# ML estimates (not calculations)

## Ba7SrCu4O4 (R3m)
ML-DFT (r2SCAN) results
predicted band gap: 0.00 eV